Estimated by a model fitted to DFT

When Re on Hf's site next to a vacancy of Hf in HfZrO4 in Pc (an ordered alloy) is calculated with ML-predicted HSE06, the binding energy of the complex for (Re_Hf–V_Hf)⁵⁻ formed from Re_Hf⁻ + V_Hf⁴⁻ (> 0 is attractive) is -0.34 eV.

When N at the O position paired with the Mn interstitial in monoclinic ZrO₂ in No. 14 is calculated with ML-HSE06, the binding energy of the complex for (N_O–Mnᵢ)⁺ formed from N_O⁻ + Mnᵢ²⁺ (> 0 is attractive) is 1.08 eV.

We ran surrogate HSE06 on F at the O position paired with the N interstitial in α-Al₂O₃ and found that its binding energy of the complex for Fermi energy at the valence band edge (> 0 is attractive) is -0.84 eV.

We ran estimated HSE06 on P at the O position paired with Si at the Zn position in ZnO and found that its binding energy of the complex for (P_O–Si_Zn)²⁺ formed from P_O⁰ + Si_Zn²⁺ (> 0 is attractive) is 0.24 eV.

We ran ML-HSE06 on S at the O position paired with the K interstitial in c-In₂O₃ and found that its binding energy of the complex for Fermi energy at the conduction band edge (> 0 is attractive) is 0.05 eV.

When Mn at the Ga position paired with W at the In position in InGaZnO₄ in No. 10 (ordered alloy phase) is calculated with surrogate HSE06, the binding energy of the complex for (Mn_Ga–W_In)⁺ formed from Mn_Ga⁰ + W_In⁺ (> 0 is attractive) is 0.11 eV.

When Sb at the Ga position paired with the Ni interstitial in beta-Ga₂O₃ is calculated with surrogate HSE06, the binding energy of the complex for (Sb_Ga–Niᵢ)²⁺ formed from Sb_Ga²⁺ + Niᵢ⁰ (> 0 is attractive) is 0.15 eV.

When Cu on Ga's site next to interstitial O in wurtzite GaN in P63mc is calculated with surrogate HSE06, the binding energy of the complex for (Cu_Ga–Oᵢ)⁻ formed from Cu_Ga⁻ + Oᵢ⁰ (> 0 is attractive) is 0.63 eV.

When Zn on Si's site next to interstitial Na in diamond cubic Si in Fd-3m is calculated with ML-HSE06, the binding energy of the complex for neutral pair from neutral constituents (> 0 is attractive) is 1.58 eV.

We ran surrogate HSE06 on La at the Al position paired with Mn at the Al position in AlN and found that its binding energy of the complex for (La_Al–Mn_Al)²⁺ formed from La_Al⁰ + Mn_Al²⁺ (> 0 is attractive) is 0.37 eV.

We ran surrogate HSE06 on Mg at the Si position paired with the vanadium interstitial in 4H-SiC in No. 186 and found that its binding energy of the complex for neutral pair from neutral constituents (> 0 is attractive) is 4.77 eV.

We ran ML-HSE06 on Y at the Ca position paired with a vacancy on the F sublattice in cubic CaF₂ and found that its binding energy of the complex for Fermi energy at mid-gap (> 0 is attractive) is -0.63 eV.

We ran ML-estimated HSE06 on Be at the Hf position paired with Nb at the Hf position in baddeleyite-type HfO₂ and found that its binding energy of the complex for (Be_Hf–Nb_Hf)²⁻ formed from Be_Hf²⁻ + Nb_Hf⁰ (> 0 is attractive) is 0.22 eV.

When Bi at the Ge position paired with P at the Si position in zincblende SiGe (ordered alloy phase) is calculated with ML-predicted HSE06, the binding energy of the complex for neutral pair from neutral constituents (> 0 is attractive) is 0.5 eV.

We ran estimated HSE06 on La on Ti's site next to a vacancy of O in rutile TiO2 in P42/mnm and found that its binding energy of the complex for (La_Ti–V_O)⁰ formed from La_Ti⁻ + V_O⁺ (> 0 is attractive) is 0.28 eV.

When a substitutional O atom paired with a substitutional O atom in Ge is calculated with ML-predicted HSE06, the binding energy of the complex for (O_Ge–O_Ge)⁰ formed from O_Ge⁰ + O_Ge⁰ (> 0 is attractive) is 2.57 eV.

When In at the Ga position paired with S at the P position in GaP is calculated with estimated HSE06, the binding energy of the complex for neutral pair from neutral constituents (> 0 is attractive) is 0.1 eV.

We ran ML-estimated HSE06 on Mo at the Sc position paired with P at the Sc position in cubic Sc₂O₃ in No. 206 and found that its binding energy of the complex for Fermi energy at mid-gap (> 0 is attractive) is 0.15 eV.

When Hf at the Ga position paired with Hf at the Ga position in GaAs is calculated with ML-estimated HSE06, the binding energy of the complex for (Hf_Ga–Hf_Ga)⁰ formed from Hf_Ga⁺ + Hf_Ga⁺ + 2 e⁻ (> 0 is attractive) is -0.12 eV.

When N at the S position paired with Sn at the W position in 2H-WS₂ in No. 194 is calculated with ML-HSE06, the binding energy of the complex for (N_S–Sn_W)⁰ formed from N_S⁰ + Sn_W⁰ (> 0 is attractive) is 0.13 eV.

When B at the Si position paired with Y at the Si position in alpha-quartz SiO₂ is calculated with ML-estimated HSE06, the binding energy of the complex for (B_Si–Y_Si)⁺ formed from B_Si⁰ + Y_Si⁺ (> 0 is attractive) is 2 eV.

We ran estimated HSE06 on La at the Ge position paired with the Cu interstitial in α-quartz GeO₂ in No. 152 and found that its binding energy of the complex for Fermi energy at mid-gap (> 0 is attractive) is 1.26 eV.

When Al at the Si position paired with Zn at the Si position in hafnon (HfSiO₄) is calculated with estimated HSE06, the binding energy of the complex for neutral pair from neutral constituents (> 0 is attractive) is 0.68 eV.

We ran estimated HSE06 on a substitutional Sc atom paired with the Mn interstitial in diamond (C) and found that its binding energy of the complex for neutral pair from neutral constituents (> 0 is attractive) is 5.01 eV.

We ran ML-predicted HSE06 on Fe at the Cd position paired with N at the Te position in CdTe and found that its binding energy of the complex for (Fe_Cd–N_Te)⁰ formed from Fe_Cd⁺ + N_Te⁻ (> 0 is attractive) is 0.41 eV.

We ran surrogate HSE06 on a vacancy on the Si sublattice paired with the N self-interstitial in Si₂N₂O in No. 36 and found that its binding energy of the complex for (V_Si–Nᵢ)²⁻ formed from V_Si²⁻ + Nᵢ⁰ (> 0 is attractive) is 3.26 eV.

When As on La's site next to N on O's site in hexagonal La2O3 in P-3m1 is calculated with ML-estimated HSE06, the binding energy of the complex for (As_La–N_O)⁵⁺ formed from As_La²⁺ + N_O³⁺ (> 0 is attractive) is 0.99 eV.